Be₈Cl₄H₈N₄Zn in Cmcm, no. 63 by ML-r2SCAN with spin–orbit coupling -> spin-splitting coefficient αCB 0.000 eV Å
Bi₂S₄Zn in I4̄2m, no. 121 by ML-r2SCAN with spin–orbit coupling -> spin-splitting coefficient αCB 0.943 eV Å
CaSb2S4 in Pnma by ML-r2SCAN with spin–orbit coupling -> spin-splitting coefficient αCB 0.000 eV Å
As₂Ba₂Bi₂Se₅Sr₃ in Cm, no. 8 by ML-r2SCAN with spin–orbit coupling -> spin-splitting coefficient αCB 1.018 eV Å
Cs2TcBr4Cl2 in C2/m by ML-r2SCAN with spin–orbit coupling -> spin-splitting coefficient αCB 0.000 eV Å
F₄Mg₁₀O₁₄Sn₃ in Pnnm, no. 58 by ML-r2SCAN with spin–orbit coupling -> spin-splitting coefficient αCB 0.000 eV Å
NbO₄Sc in P2/c, no. 13 by ML-r2SCAN with spin–orbit coupling -> spin-splitting coefficient αCB 0.000 eV Å
RbNaAl2O(AsO4)2 in Cmc21 by ML-r2SCAN with spin–orbit coupling -> spin-splitting coefficient αCB 0.055 eV Å
Cs4KAlGeSe2S4 in P212121 by ML-r2SCAN with spin–orbit coupling -> spin-splitting coefficient αCB 0.066 eV Å
La₂O₆W in P2₁/c, no. 14 by ML-r2SCAN with spin–orbit coupling -> spin-splitting coefficient αCB 0.000 eV Å
CdMg₄Se₅ in I4̄, no. 82 by ML-r2SCAN with spin–orbit coupling -> spin-splitting coefficient αCB 0.052 eV Å
Rb₂S₆Sc₂Zr in C2/m, no. 12 by ML-r2SCAN with spin–orbit coupling -> spin-splitting coefficient αCB 0.000 eV Å
AgCNS in C2/c, no. 15 by ML-r2SCAN with spin–orbit coupling -> spin-splitting coefficient αCB 0.000 eV Å
La₂MgO₂Se₂ in P4̄m2, no. 115 by ML-r2SCAN with spin–orbit coupling -> spin-splitting coefficient αCB 0.085 eV Å
Ga₄I₃In₂O₂₄Y₃ in P3m1, no. 156 by ML-r2SCAN with spin–orbit coupling -> spin-splitting coefficient αCB 0.057 eV Å
Bi₂PS₅ in C2/c, no. 15 by ML-r2SCAN with spin–orbit coupling -> spin-splitting coefficient αCB 0.000 eV Å
Ca₄S₅Zn in Immm, no. 71 by ML-r2SCAN with spin–orbit coupling -> spin-splitting coefficient αCB 0.000 eV Å
Cs₂S₃Se₃Y₂Zr in C2/m, no. 12 by ML-r2SCAN with spin–orbit coupling -> spin-splitting coefficient αCB 0.000 eV Å
BaF₆Hg₂ in P3̄1m, no. 162 by ML-r2SCAN with spin–orbit coupling -> spin-splitting coefficient αCB 0.000 eV Å
I₃La in P3̄1m, no. 162 by ML-r2SCAN with spin–orbit coupling -> spin-splitting coefficient αCB 0.000 eV Å
Li₄O₅U in I4/m, no. 87 by ML-r2SCAN with spin–orbit coupling -> spin-splitting coefficient αCB 0.000 eV Å
C₁₆H₁₀Pa₂F₄I₂ in P1̄, no. 2 by ML-r2SCAN with spin–orbit coupling -> spin-splitting coefficient αCB 0.000 eV Å
Br₇Cl₂MgTl in P1̄, no. 2 by ML-r2SCAN with spin–orbit coupling -> spin-splitting coefficient αCB 0.000 eV Å
C₁₀H₇N₃ in P1̄, no. 2 by ML-r2SCAN with spin–orbit coupling -> spin-splitting coefficient αCB 0.000 eV Å